Estimates for ideal, clean interfaces

formula	functional	remark	result
yttrium disilicate (111) covered by bismuth (0001)	ML-r2SCAN+rVV10	this method failed a lab check: a work of adhesion's change between two substrates	work of interfacial separation per unit area 0.35 J/m2
magnesium antimonide (0001) on CaZn2P2 (10-11)	ML-r2SCAN+rVV10	-	interface separation energy 0.87 J/m2
P63/mmc WB2(10-12) on Fm-3m VN(100)	ML-r2SCAN+rVV10	-	interface separation energy 2.84 J/m2
Ir2Si (001) on HfRu (111)	ML-r2SCAN+rVV10	-	interface separation energy 4.79 J/m2
P4/mmm TiAl(001) on Cmcm ZrSi2(010)	ML-r2SCAN+rVV10	-	interface separation energy 5.12 J/m2
NiAl(110) on Mo-ended MoB2(0001) (rhombohedral MoB2 structure)	ML-r2SCAN+rVV10	this method has passed no lab check, and failed one on pairs that react	work of interfacial separation per unit area 4.17 J/m2
zirconium (10-11) on thorium diselenide (101)	ML-r2SCAN+rVV10	this method failed a lab check: work of separation	interface separation energy 1.88 J/m2
rhodium silicide (001) covered by lanthanum (111)	ML-r2SCAN+rVV10	this method has passed no lab check, and failed one on pairs that react	work of interfacial separation per unit area 3.02 J/m2
Pm-3m YZn(110) on P63/mmc Na3As(0001)	ML-r2SCAN+rVV10	this method failed a lab check: work of separation	interface separation energy 0.78 J/m2
Nb2Se (001) on gallium selenide (0001) (P63/mmc)	ML-r2SCAN+rVV10	this method failed a lab check: work of separation	interface separation energy 0.49 J/m2
lanthanum oxyfluoride (100) on potassium magnesium fluoride (100)	ML-r2SCAN+rVV10	-	interface separation energy 1.21 J/m2
B-terminated scandium diboride (11−21) covered by strontium (001)	ML-r2SCAN+rVV10	this method has passed no lab check, and failed one on pairs that react	work of interfacial separation per unit area 2.3 J/m2
WSi-terminated pentatungsten trisilicide (110) covered by CuZn (110)	ML-r2SCAN+rVV10	this method has passed no lab check, and failed one on pairs that react	work of interfacial separation per unit area 3.6 J/m2
titanium silicon carbide (0001) on cobalt disilicide (110)	ML-r2SCAN+rVV10	-	interface separation energy 4.82 J/m2
BaO-terminated barium titanate (001) covered by aluminum (001)	ML-r2SCAN+rVV10	this method failed a lab check: a work of adhesion's change between two substrates	work of interfacial separation per unit area 0.6 J/m2
Fm-3m Ir(110) on R-3m CdCN2(11-20)	ML-r2SCAN+rVV10	this method failed a lab check: work of separation	interface separation energy 1.77 J/m2
YPt3 (110) on gallium arsenide (100)	ML-r2SCAN+rVV10	this method failed a lab check: work of separation	interface separation energy 3.01 J/m2
neodymium oxybromide (001) on Sr3Sn2O7 (100)	ML-r2SCAN+rVV10	-	interface separation energy 0.41 J/m2
TiAl-terminated Ti3AlC (111) covered by osmium (0001)	ML-r2SCAN+rVV10	this method has passed no lab check, and failed one on pairs that react	work of interfacial separation per unit area 5.76 J/m2
AuSn4 (001) on divanadium carbide (010)	ML-r2SCAN+rVV10	-	interface separation energy 2.71 J/m2
barium tungstate (001) covered by cerium (111)	ML-r2SCAN+rVV10	this method failed a lab check: a work of adhesion's change between two substrates	work of interfacial separation per unit area 1.17 J/m2
titanium monoboride (210) covered by nickel (111)	ML-r2SCAN+rVV10	this method has passed no lab check, and failed one on pairs that react	work of interfacial separation per unit area 4.77 J/m2
Im-3m V(110) on Ibam SiSe2(010)	ML-r2SCAN+rVV10	this method failed a lab check: work of separation	interface separation energy 2.64 J/m2
nickel (111) on titanium disilicide (111) (Fddd)	ML-r2SCAN+rVV10	-	interface separation energy 3.62 J/m2